{"formula": "C24H26Cl2N4O12", "sg": "P2/c", "xc": "ML-r2SCAN+rVV10", "conduction-band effective mass [m₀]": 6.4}
{"formula": "orthorhombic Gd7TlMo12O48", "sg": "P2_12_12_1", "xc": "ML-r2SCAN meta-GGA", "conduction-band effective mass [m₀]": 6.6}
{"formula": "triclinic Bi2Te2S", "sg": "P-1", "xc": "ML-r2SCAN+rVV10", "conduction-band effective mass [m₀]": 0.223}
{"formula": "monoclinic CaGa2Si2O8", "sg": "P2_1", "xc": "ML-r2SCAN meta-GGA", "conduction-band effective mass [m₀]": 0.48}
{"formula": "triclinic C9H6N2O2S", "sg": "P-1", "xc": "ML-r2SCAN+rVV10", "conduction-band effective mass [m₀]": 5.9}
{"formula": "K3MoF7", "sg": "Cm", "xc": "ML-r2SCAN+U", "conduction-band effective mass [m₀]": 14.1}
{"formula": "trigonal TlBrO3", "sg": "P3_1", "xc": "ML-r2SCAN meta-GGA", "conduction-band effective mass [m₀]": 1.02}
{"formula": "CaLi4P2O8", "sg": "P-1", "xc": "ML-r2SCAN meta-GGA", "conduction-band effective mass [m₀]": 0.61}
{"formula": "monoclinic CaGeSe2", "sg": "Pm", "xc": "ML-r2SCAN+rVV10", "conduction-band effective mass [m₀]": 0.270}
{"formula": "LiTiVO5", "sg": "C2/c", "xc": "ML-r2SCAN meta-GGA", "conduction-band effective mass [m₀]": 1.34}
{"formula": "orthorhombic ordered K0.5Na0.5MgHF2", "sg": "Immm", "xc": "ML-r2SCAN+rVV10", "conduction-band effective mass [m₀]": 0.80}
{"formula": "Rb5AuCl4", "sg": "I4/mmm", "xc": "ML-r2SCAN+rVV10", "conduction-band effective mass [m₀]": 0.59}
{"formula": "tetragonal strontium zincate", "sg": "I-42d", "xc": "ML-r2SCAN meta-GGA", "conduction-band effective mass [m₀]": 0.35}
{"formula": "monoclinic CsWOBr4", "sg": "C2", "xc": "ML-r2SCAN+U", "conduction-band effective mass [m₀]": 3.7}
{"formula": "PbTiO3", "sg": "R-3c", "xc": "ML-r2SCAN meta-GGA", "conduction-band effective mass [m₀]": 0.96}
{"formula": "monoclinic Na3SmU2N6", "sg": "C2/m", "xc": "ML-r2SCAN meta-GGA", "conduction-band effective mass [m₀]": 7.0}
{"formula": "rhombohedral Mg3AlAsTe3", "sg": "R3m", "case": "carriers: both", "xc": "ML-HSE06 with spin-orbit coupling where it matters", "conduction-band effective mass [m₀]": 0.221}
{"formula": "Fe18H15Br2N3O2", "sg": "P-1", "xc": "ML-r2SCAN+rVV10", "conduction-band effective mass [m₀]": 4.7}
{"formula": "SrRuF6", "sg": "P-1", "xc": "ML-r2SCAN meta-GGA", "conduction-band effective mass [m₀]": 18.4}
{"formula": "C6H7ClO3", "sg": "Pnma", "xc": "ML-r2SCAN+rVV10", "conduction-band effective mass [m₀]": 5.5}
{"formula": "monoclinic C14H9CdNO5", "sg": "P2_1", "xc": "ML-r2SCAN+rVV10", "conduction-band effective mass [m₀]": 8.3}
{"formula": "Na3TaSeS3", "sg": "R3m", "xc": "ML-r2SCAN meta-GGA", "conduction-band effective mass [m₀]": 2.17}
{"formula": "triclinic ordered AcMo0.5W0.5N3", "sg": "P-1", "xc": "ML-r2SCAN meta-GGA", "conduction-band effective mass [m₀]": 1.10}
{"formula": "monoclinic MgGaSiAs3", "sg": "Cc", "xc": "ML-r2SCAN meta-GGA", "conduction-band effective mass [m₀]": 0.29}